Estimates from a network trained on simulations for possibly hypothetical materials (not calculations).

Within ML-r²SCAN, Zn/Nb site exchange in Cu3ZnNb3TaHf2 in P3m1, trigonal (charge: 0) is found to have an E_f (close antisite pair) of 0.23 eV.
Cr/Nb site exchange in CrNbC in Pnma, orthorhombic (charge: 0) was studied in ML-r²SCAN, where its E_f (close antisite pair) equals 1.60 eV.
Within ML-r²SCAN, Hf and Zn on each other's sites in Hf2ZnN in P63/mmc (charge: 0) is found to have an E_f (close antisite pair) of 3.36 eV.
Zn and Sr on each other's sites in SrMg5Zn2 in Immm (charge: 0) was studied in ML-r²SCAN, where its E_f (close antisite pair) equals 2.48 eV.
Within ML-r²SCAN, C/N site exchange in Si2CN4 in Aea2, orthorhombic (charge: 0) is found to have an E_f (close antisite pair) of 2.82 eV.
Within ML-r²SCAN, Ge/Al site exchange in Al2SrGe2 in P-3m1, trigonal (charge: 0) is found to have an E_f (close antisite pair) of 2.22 eV.
Within ML-r2SCAN+rVV10, Al/K site exchange in AlKP2S7 in C2, monoclinic (charge: 0) is found to have an E_f (close antisite pair) of 3.16 eV.
Co/Ni site exchange in CoNi7 in Fm-3m, cubic (charge: 0) was studied in ML-r²SCAN, where its E_f (close antisite pair) equals -0.06 eV.
Ta/Pb site exchange in Ta32PbBa7O88 in P312, trigonal (charge: 0) was studied in ML-r²SCAN, where its E_f (close antisite pair) equals 3.62 eV.
Within ML-r²SCAN, Ga/Y site exchange in Ga3ZnY2 in Pmm2, orthorhombic (charge: 0) is found to have an E_f (close antisite pair) of 3.64 eV.
Ge and Mn on each other's sites in Mn3Ge in P63/mmc (charge: 0) was studied in ML-r²SCAN, where its E_f (close antisite pair) equals 1.19 eV.
Re and Nb on each other's sites in NbRe2 in Fd-3m (charge: 0) was studied in ML-r²SCAN, where its E_f (close antisite pair) equals 1.25 eV.
Si/Ru site exchange in Ru2LaSi2 in I4/mmm, tetragonal (charge: 0) was studied in ML-r²SCAN, where its E_f (close antisite pair) equals 3.70 eV.
Within ML-r2SCAN+rVV10, Se and S on each other's sites in SSe in P1 (charge: 0) is found to have an E_f (close antisite pair) of 0.22 eV.
S/V site exchange in VSO5 in P4/n, tetragonal (charge: 0) was studied in ML-r2SCAN+U+rVV10, where its E_f (close antisite pair) equals 3.21 eV.
Within ML-r²SCAN, Si and Co on each other's sites in Sm4Sc2Co4Si7 in Pnma (charge: 0) is found to have an E_f (close antisite pair) of 1.31 eV.